Surrogate-model predictions for materials that may not exist (not first-principles results)

## As3 Ni3 Sr1 (Pm-3n)
ML-r2SCAN meta-GGA results
formation enthalpy: -0.5 eV atom⁻¹